# Output of a DFT surrogate for possibly hypothetical materials

ML-r2SCAN+rVV10 gives tetragonal Ag2MgGeTe4 (space group I-42m) an electron effective mass m* of 0.161 mₑ.